Surrogate-model predictions for known or invented materials (not first-principles results).

Task: estimate the ML-r2SCAN+rVV10 result for Cs2Be4Si2Sn2GeP10 in P-1 (T/K = 300).
Answer: upper cut-off frequency enclosing 90% of the integrated spectral thermal conductivity κ(ω) 179 cm^-1

Task: estimate the ML-DFT-r2SCAN result for TlHf2F11 in Ibam (at 300 K).
Answer: upper cut-off frequency enclosing 90% of the integrated spectral thermal conductivity κ(ω) 295 cm^-1

Task: estimate the ML-r2SCAN+U result for BaCo2O4 in P31c (T/K = 300).
Answer: upper cut-off frequency enclosing 90% of the integrated spectral thermal conductivity κ(ω) 330 cm^-1

Q: What does ML-DFT-r2SCAN give for digallium trisulfide in Imm2 (T/K = 300)?
A: The upper cut-off frequency enclosing 90% of the integrated spectral thermal conductivity κ(ω) is 118 cm^-1.

Task: estimate the ML-DFT-r2SCAN result for Al3CoSi3O12 in I-42d (T/K = 300).
Answer: upper cut-off frequency enclosing 90% of the integrated spectral thermal conductivity κ(ω) 276 cm^-1

Task: estimate the ML-DFT-r2SCAN result for LaRh3(BO3)4 in R32 (at 300 K).
Answer: upper cut-off frequency enclosing 90% of the integrated spectral thermal conductivity κ(ω) 211 cm^-1

Q: What does ML-r2SCAN+U give for BaNi(SO4)2 in C2/m (T/K = 300)?
A: The upper cut-off frequency enclosing 90% of the integrated spectral thermal conductivity κ(ω) is 287 cm^-1.

Q: What does ML-r2SCAN+rVV10 give for Au2MgP2S6 in C2/c (T/K = 300)?
A: The upper cut-off frequency enclosing 90% of the integrated spectral thermal conductivity κ(ω) is 119 cm^-1.

Q: What does ML-r2SCAN+rVV10 give for MnC2Se3 in Ama2 (T/K = 300)?
A: The upper cut-off frequency enclosing 90% of the integrated spectral thermal conductivity κ(ω) is 126 cm^-1.

Q: What does ML-r2SCAN+U give for ZnMn5O8 in I-4m2 (T/K = 300)?
A: The upper cut-off frequency enclosing 90% of the integrated spectral thermal conductivity κ(ω) is 199 cm^-1.

Task: estimate the ML-DFT-r2SCAN result for RaAl2Ga6Ge7N18 in Cm (T/K = 300).
Answer: upper cut-off frequency enclosing 90% of the integrated spectral thermal conductivity κ(ω) 201 cm^-1

Q: What does ML-r2SCAN+U give for AcPmFe2O6 in P-1 (T/K = 300)?
A: The upper cut-off frequency enclosing 90% of the integrated spectral thermal conductivity κ(ω) is 221 cm^-1.

Q: What does ML-DFT-r2SCAN give for Sc5Lu3O12 in I2_12_12_1 (T/K = 300)?
A: The upper cut-off frequency enclosing 90% of the integrated spectral thermal conductivity κ(ω) is 117 cm^-1.

Q: What does ML-r2SCAN+rVV10 give for Mg5Se4S in Immm (T/K = 300)?
A: The upper cut-off frequency enclosing 90% of the integrated spectral thermal conductivity κ(ω) is 135 cm^-1.

Q: What does ML-r2SCAN+U give for K3BO3 in C2/m (at 300 K)?
A: The upper cut-off frequency enclosing 90% of the integrated spectral thermal conductivity κ(ω) is 191 cm^-1.

Task: estimate the ML-DFT-r2SCAN result for Zn2CrTa2O8 in P-1 (T/K = 300).
Answer: upper cut-off frequency enclosing 90% of the integrated spectral thermal conductivity κ(ω) 209 cm^-1

Task: estimate the ML-DFT-r2SCAN result for Na5Ac4Si4O16F in I-4 (T/K = 300).
Answer: upper cut-off frequency enclosing 90% of the integrated spectral thermal conductivity κ(ω) 223 cm^-1

Q: What does ML-r2SCAN+U give for MgMn2ZnSi4O12 in Cmc21 (at 300 K)?
A: The upper cut-off frequency enclosing 90% of the integrated spectral thermal conductivity κ(ω) is 251 cm^-1.

Q: What does ML-DFT-r2SCAN give for Pr2US5 in C2 (T/K = 300)?
A: The upper cut-off frequency enclosing 90% of the integrated spectral thermal conductivity κ(ω) is 97 cm^-1.

Task: estimate the ML-DFT-r2SCAN result for Ca2Gd8Hf3O20 in Pca2_1 (T/K = 300).
Answer: upper cut-off frequency enclosing 90% of the integrated spectral thermal conductivity κ(ω) 142 cm^-1

Q: What does ML-DFT-r2SCAN give for (H3O)2KFeF6 in Pa-3 (at 300 K)?
A: The upper cut-off frequency enclosing 90% of the integrated spectral thermal conductivity κ(ω) is 138 cm^-1.

Q: What does ML-DFT-r2SCAN give for YFeS3 in Pnma (T/K = 300)?
A: The upper cut-off frequency enclosing 90% of the integrated spectral thermal conductivity κ(ω) is 172 cm^-1.

Q: What does ML-DFT-r2SCAN give for N2Ge2O9 in Cc (T/K = 300)?
A: The upper cut-off frequency enclosing 90% of the integrated spectral thermal conductivity κ(ω) is 196 cm^-1.

Q: What does ML-DFT-r2SCAN give for dipotassium zinc diphosphate in C2/c (T/K = 300)?
A: The upper cut-off frequency enclosing 90% of the integrated spectral thermal conductivity κ(ω) is 217 cm^-1.

Q: What does ML-r2SCAN+rVV10 give for CsUCuS3 in Cmcm (at 300 K)?
A: The upper cut-off frequency enclosing 90% of the integrated spectral thermal conductivity κ(ω) is 108 cm^-1.

Q: What does ML-r2SCAN+U give for Ba2VO4 in P2_1/c (T/K = 300)?
A: The upper cut-off frequency enclosing 90% of the integrated spectral thermal conductivity κ(ω) is 199 cm^-1.

Q: What does ML-DFT-r2SCAN give for PrCu4BiP15 in P-1 (T/K = 300)?
A: The upper cut-off frequency enclosing 90% of the integrated spectral thermal conductivity κ(ω) is 159 cm^-1.

Q: What does ML-DFT-r2SCAN give for Bi2O2(TeO4) in P-1 (T/K = 300)?
A: The upper cut-off frequency enclosing 90% of the integrated spectral thermal conductivity κ(ω) is 270 cm^-1.

Q: What does ML-DFT-r2SCAN give for NaAuSe2 in P-3m1 (T/K = 300)?
A: The upper cut-off frequency enclosing 90% of the integrated spectral thermal conductivity κ(ω) is 98 cm^-1.

Q: What does ML-DFT-r2SCAN give for anhydrous magnesium chloride in Pa-3 (T/K = 300)?
A: The upper cut-off frequency enclosing 90% of the integrated spectral thermal conductivity κ(ω) is 194 cm^-1.

Q: What does ML-r2SCAN+U give for SrTa2O4 in Fd-3m (T/K = 300)?
A: The upper cut-off frequency enclosing 90% of the integrated spectral thermal conductivity κ(ω) is 166 cm^-1.

Task: estimate the ML-r2SCAN+rVV10 result for Mg4Se3S in Pmn2_1 (T/K = 300).
Answer: upper cut-off frequency enclosing 90% of the integrated spectral thermal conductivity κ(ω) 106 cm^-1